# Values estimated by a neural network (not calculations)

- Ag₂Sc₂ZrS₆ (space group P3̄1m, No. 162): ML-r²SCAN arithmetic mean of the phonon frequencies 191 cm-1